Output of a DFT surrogate for possibly hypothetical materials (not first-principles results).

ML-r2SCAN on a learned potential's paths gives Al hopping between interstitial positions in Co4Al13 (space group C2/m, monoclinic) (path: the easiest) a migration barrier of 0.5 eV.
ML-PBEsol+U gives double perovskite Nd2MgIrO6 (remark: without LO-TO splitting) a top optical phonon of 674 cm⁻¹.
ML-r2SCAN+rVV10 predicts that RbBa5LiF12 (space group R-3m, rhombohedral) has a mean electron mass of 0.6 electron masses.
ML-r2SCAN+rVV10 gives C22H18N4O2S2 (space group P-1, triclinic) a hole mass of 7 m_e.
ML-r2SCAN+rVV10 gives the (0001) surface of Hf2Ti3Si (space group P63/mmc) a work function of 3.9 eV.
ML-DFT (r2SCAN) predicts that the (1 1 0) surface of Mn2AgAl (space group Fm-3m, cubic) has a work function of 4.4 eV.
ML-r2SCAN+rVV10 with HSE06 band edges predicts that hexagonal K3P(10-10) on tetragonal Ga2AsP(100) [zincblende (110)] has a valence offset (film less substrate) of 0.6 eV.
ML-HSE06 + spin-orbit coupling predicts that the InGaAs (In content 68.75%)/In0.6875Ga0.3125As0.5P0.5 interface on a (001) InP substrate (remark: this method failed a lab check) has an electron barrier from the first layer into the second of 0.2 eV.
ML-hybrid DFT (HSE06) predicts that HfTa2Se4S2 (space group P4/mbm) has a predicted band gap of 0.0 eV.
ML-r2SCAN on a learned potential's paths gives v_{Se} migration in Se (space group Fd-3m, cubic) (path: the easiest) a migration barrier of 0.4 eV.
ML-r2SCAN+rVV10 gives P6422 TaSi2(0001) on P63/mmc Ti2AlN(0001) (remark: this method failed a lab check) a work of separation of 5.3 J/m².
ML-DFT-PBEsol predicts that Ni3Ir5 (space group P2/m, monoclinic) has a resistivity at 300 K of 19 μΩ cm.
ML-DFT (r2SCAN) gives NbB2/InAs(001) an interface energy of 1.4 J/m².
ML-HSE06 + spin-orbit coupling gives Al0.1875Ga0.8125As0.1875P0.8125/In0.1875Al0.625Ga0.1875P on GaAs(110) (remark: this method failed a lab check) an electron barrier from the first layer into the second of -0.1 eV.
ML-DFT (r2SCAN) gives Ba8Dy18Si2Bi6Ru5 (space group P3m1) a bulk modulus of 42 GPa.
ML-r2SCAN+rVV10 with HSE06 band edges predicts that the MgO(001) (rock salt type)–Ni(001) interface has an electron barrier of 3.4 eV.
ML-r2SCAN+U predicts that Ra2BiF10 (space group P4_1, tetragonal) (300 K) has an isotopically pure lattice thermal conductivity of 0.7 W/(m K).
ML-DFT (r2SCAN) gives Li3Cu2In5S10 (space group I-42d, tetragonal) an electronic permittivity by r2SCAN of 6.2.
an ML model of a dielectric-dependent hybrid + spin-orbit coupling gives the β-Ga2O3/β-Al1.25In0.5Ga0.25O3 interface on a (−201) β-Al2O3 substrate (remark: this method failed a lab check) a hole barrier from the first layer into the second of -0.2 eV.
ML-r2SCAN with hybrid band edges gives an a-Nd0.7Ta0.3O1.8/GaN stack (remark: a learned potential made the glass; this method failed a lab check; 4f levels left out) an electron barrier of 1.7 eV.
ML-hybrid DFT (HSE06) gives the (0 1 1) surface of CsLaCdTe3 (space group Cmcm, orthorhombic) (from the bulk band edges) an ionization potential of 5.3 eV.
ML-DFT (r2SCAN) predicts that Na4Cu2Te2S (space group Cmcm) has a predicted band gap of 1.7 eV.
ML-hybrid DFT (HSE06) predicts that YGa3O6 (space group C2/c, monoclinic) has an electronic permittivity of 3.5.
ML-HSE06, on the structure from r2SCAN gives Gd2Zr2Zn5S11O (space group R3m, rhombohedral) an electronic permittivity in HSE06 of 6.1.